formula  space group  system  theory  result
(110)-oriented ZrNbWN5 surface  P2_1/c  from the bulk band edges  ML-r2SCAN  ionization energy 6.20 eV
Y2O2Te  P6_3/mmc  -  ML-HSE06  predicted band gap 1.30 eV
Na3CrO4F  P-43m  -  ML-r2SCAN  mean electron mass 7.8 m_e
Na2PaSbO6  Fm-3m  -  ML-HSE06  predicted band gap 5.03 eV
(301)-oriented PbSe3 surface  Pnma  -  ML-r2SCAN  adsorption energy of NH3 by r2SCAN -0.52 eV
Ca2ScAs3Au3  P6_3/mmc  -  ML-r2SCAN  energy of formation -0.97 eV/atom
(111)-oriented Tm2TiSi2 surface  P4/mbm  -  ML-r2SCAN  work function 3.78 eV
TaN on BAs(110)  -  -  ML-r2SCAN  interface energy -0.19 J/m²